Machine-learning estimates

With ML-r2SCAN, we obtain for an IrSn$_2$ contact on ZnO(000-1) an interface energy E$_{int}$ of 1.2 J/m^2.

With ML-r2SCAN+rVV10, we obtain for SnSe$_2$ monolayer in contact with VSe$_2$ a work of adhesion W$_{adh}$ for rigid separation of 0.3 J/m^2.

With ML-r2SCAN with HSE06 band edges, we obtain for O on P's site in Mg2Si2AsP3 (C2) (remark: further charges may be stable) an ε(1-/0) − E$_v$ of 1.4 eV.

Calculations on the a-ZrO$_2$–Rh$_3$W interface with ML-r2SCAN (remark: a learned potential made the glass; this method failed a lab check) yield an effective metal work function of 4.5 eV.

Calculations on Pt on S's site in Hg2CdZnS4 (I-42m) with ML-HSE06 (remark: further charges may be stable) yield an ε(0/1+) − E$_v$ of 0.7 eV.

Calculations on Ni$_3$PdAs$_4$ (P-3m1) with ML-r2SCAN yield a predicted bandgap of 0.0 eV.

With an ML model of a dielectric-dependent hybrid + spin-orbit coupling, we obtain for the interface of SrTiO$_3$ with LaAl$_{0.25}$Y$_{0.75}$O$_3$ on PbHf$_{0.75}$Sn$_{0.25}$O$_3$(001) (remark: this method failed a lab check) a CBO (LaAl$_{0.25}$Y$_{0.75}$O$_3$ relative to SrTiO$_3$) of 3.0 eV.

Calculations on a (111)-oriented WO$_3$ surface (Cmcm) (from the bulk band edges) with ML-HSE06 yield a valence band maximum below the vacuum level of 9.1 eV.

With ML-r2SCAN, we obtain for SrMgBe$_2$H$_8$ (P-3) an electron band mass of 0.8 m0.

Calculations on a (001)-oriented KPrGeO$_3$ surface (C2/m) with ML-r2SCAN (remark: 4f levels left out) yield a valence band maximum below the vacuum level of 3.4 eV.

Calculations on amorphous Al$_{0.56}$Si$_{0.25}$Zr$_{0.19}$O$_{1.209}$N$_{0.341}$ with ML-r2SCAN+rVV10 (remark: a learned potential made the glass) yield a mass density ρ$_m$ of 3.5 g/cm^3.

Calculations on Sr6GaSi2 (Immm) with ML-r2SCAN yield a Drude plasma frequency of 1.6 eV.